ML-r2SCAN with HSE06's shift gives amorphous Al87B13 oxynitride with 33% N (remark: a learned potential made the glass; this method failed a lab check) an estimated Tauc gap of 4.80 eV. ML-r2SCAN with HSE06's shift gives silicon magnesium oxynitride glass (Si₀.₉Mg₀.₁O₀.₆₅₃N₀.₈₃₁) (remark: a learned potential made the glass; this method failed a lab check) an estimated Tauc gap of 5.05 eV.